A fitted model's guesses for possibly hypothetical materials (not calculations).

Cd2SeTe(001) contacted by IrTe2 by ML-r2SCAN => interface energy E_int 0.7 J m⁻²
Rh2Ge on InAs(110) by ML-r2SCAN => interface energy E_int 0.7 J m⁻²
Si(110) contacted by CrSi by ML-r2SCAN => interface energy E_int 1.6 J m⁻²
AlGaSb2(110) contacted by CuGa2 by ML-r2SCAN => interface energy E_int 0.7 J m⁻²
Ge(111) contacted by TaRu by ML-r2SCAN => interface energy E_int 0.3 J m⁻²
ZnSe(001) contacted by TaC by ML-r2SCAN => interface energy E_int 0.9 J m⁻²
SiGe(001) contacted by TaV2 by ML-r2SCAN => interface energy E_int 0.2 J m⁻²
c-BN(110) contacted by TiB2 by ML-r2SCAN => interface energy E_int 4.1 J m⁻²
V3Ge on 4H-SiC(0001) by ML-r2SCAN => interface energy E_int 1.9 J m⁻²
AlN(000-1) contacted by LaZn5 by ML-r2SCAN => interface energy E_int 1.6 J m⁻²
La2Sn5 on AlGaN2(0001) by ML-r2SCAN => interface energy E_int 0.9 J m⁻²
SiGe(001) contacted by VH2 by ML-r2SCAN => interface energy E_int 1.2 J m⁻²
GaAs(110) contacted by Zr6FeAl2 by ML-r2SCAN => interface energy E_int -0.4 J m⁻²
InGaAs2(110) contacted by ScNi2 by ML-r2SCAN => interface energy E_int 0.2 J m⁻²
CdZnTe2(110) contacted by ZrNi2Ga by ML-r2SCAN => interface energy E_int 0.4 J m⁻²
AlP(110) contacted by Cd by ML-r2SCAN => interface energy E_int 0.9 J m⁻²